Crystal	Space group	Case	Functional	Remark	Result
bilayer SbAsO3	-	-	ML-r2SCAN+rVV10	this method failed a lab check	work of separation 0.358 J/m^2
strontium aluminate	No. 11	-	ML-DFT (r2SCAN)	-	orientation-averaged linear expansion coefficient α(300 K) 7.7 ppm/°C
ZnMg₃O₄	No. 25	-	ML-DFT (r2SCAN)	-	ΔHf -2.58 eV per atom
Ga₇AlO₁₂	No. 2	-	ML-DFT (r2SCAN)	-	high-frequency dielectric constant ε∞ (r2SCAN) 3.64
LiTa₆Te₈	No. 147	-	ML-DFT (r2SCAN)	-	rigidity modulus 47.8 GPa
Pr₂NbSbO₈	No. 119	Pr-site vacancy (VPr)	ML-DD-RSH-CAM	further charges may be stable; 4f levels left out	(−1/0) defect level above the top of the valence band 2.84 eV
(111̄)-oriented SrCr₂(P₂O₇)₂ surface	No. 2	from the bulk band edges	ML-r2SCAN+U	-	E_vac − E_VBM 7.35 eV
Na₃Mg₂TaO₆	No. 70	T = 300 K	ML-DFT (r2SCAN)	-	isotopically pure lattice thermal conductivity 5.9 W/m·K
TlCdInF₆	No. 74	-	ML-DFT (r2SCAN)	-	valence-band hole effective mass 5.5 m_0
crystalline IrNi/amorphous Al₂O₃ interface	-	-	ML-DFT (r2SCAN)	a learned potential made the glass; this method failed a lab check	effective work function of the metal on the dielectric 5.13 eV
Zn₃Ga₉Te₁₆	No. 160	-	ML-DFT (r2SCAN)	-	plasma frequency 1.59 eV
Ag2ScAlTe4	Pmn21	-	ML-DFT (r2SCAN)	-	compression modulus 41.3 GPa